Predictions of a model fitted to DFT for possibly hypothetical materials:

1. Na₆ScTi₃As₄N₃ (space group Pm3̄m, no. 221), Ti and Sc on each other's sites, charge: 0: ML-DFT-r2SCAN formation energy of a close antisite pair 0.8 eV
2. Ra2YScMn2V2O12 (space group Imm2): ML-r²SCAN+U predicted band gap 1.6 eV
3. HfTh₄N (space group P6₃/mmc, no. 194), (101̄0) surface plane: ML-DFT-r2SCAN electron work function 3.3 eV
4. K₄BiAs₃Pd₂Se₁₂ (space group P3̄, no. 147), palladium vacancy defect: ML-DFT-HSE06 (remark: further charges may be stable) (+/0) thermodynamic transition level above the valence band edge 0.5 eV